compound & method & remark & E-modulus [GPa] \\
\hline
a-Hf56Se44 & ML-r²SCAN+rVV10 & a learned potential made the glass & 87 \\
amorphous Al$_{28}$Hf$_{8.7}$Si$_{2.8}$O$_{52.1}$N$_{8.5}$ & ML-r²SCAN+rVV10 & a learned potential made the glass & 159 \\